Crystal; Space group; System; Method; VBM depth below vacuum [eV]
In4Si3P3N13; P-43n; (221) surface, from the bulk band edges; ML-hybrid DFT (HSE06); 6.62
NaHg2O2Cl; P6222; (10-10) surface, from the bulk band edges; ML-hybrid DFT (HSE06); 6.79
BaCu4TiO(PO4)4; P42_12; (110) surface, from the bulk band edges; ML-DFT (r2SCAN); 6.56
CuAuF6; P2_1/c; (112) surface, from the bulk band edges; ML-hybrid DFT (HSE06); 9.39
CdZnBeSe3; C222_1; (010) surface, from the bulk band edges; ML-hybrid DFT (HSE06); 6.29
Rb2NpF7; C2/c; (100) surface, from the bulk band edges; ML-hybrid DFT (HSE06); 7.53
Ca2Al6O11; Pnnm; (101) surface, from the bulk band edges; ML-hybrid DFT (HSE06); 7.37
MgZnSe2; P-4m2; (112) surface, from the bulk band edges; ML-hybrid DFT (HSE06); 6.58
Ca2Zn2OF6; P-1; (110) surface, from the bulk band edges; ML-hybrid DFT (HSE06); 7.00
LiI; Cmcm; (010) surface, from the bulk band edges; ML-r²SCAN+rVV10; 6.59
Zr(CO3)2; P31c; (11-20) surface, from the bulk band edges; ML-hybrid DFT (HSE06); 9.42
Na2Sr(GeO3)2; R-3; (11-20) surface, from the bulk band edges; ML-hybrid DFT (HSE06); 7.31
BaCuSeF; P4/nmm; (100) surface, from the bulk band edges; ML-hybrid DFT (HSE06); 3.77
Mg3Ta2O8; Cmce; (110) surface, from the bulk band edges; ML-DFT (r2SCAN); 8.05
KCaBr3; Pnma; (100) surface, from the bulk band edges; ML-hybrid DFT (HSE06); 8.06
AlGaSi2O7; P-1; (010) surface, from the bulk band edges; ML-hybrid DFT (HSE06); 8.91
CaSn3Ta2O12; C2/c; (100) surface, from the bulk band edges; ML-hybrid DFT (HSE06); 8.01
CH3OSCl; P2_1/c; (10-2) surface, from the bulk band edges; ML-DFT (r2SCAN); 6.41
Na8TiP4; Fd-3m; (111) surface, from the bulk band edges; ML-DFT (r2SCAN); 2.90
Zn2CdSe3; Cc; (010) surface, from the bulk band edges; ML-r²SCAN+rVV10; 5.92
NaAgIn2O4; P6_3/mmc; (0001) surface, from the bulk band edges; ML-DFT (r2SCAN); 2.82
BaYZn3GaO7; P6_3mc; (10-10) surface, from the bulk band edges; ML-hybrid DFT (HSE06); 6.35
Fe2GeO5; Cc; (11-1) surface, from the bulk band edges; ML-DFT (r2SCAN); 7.05
Na5InO4; Pmmn; (011) surface, from the bulk band edges; ML-DFT (r2SCAN); 3.93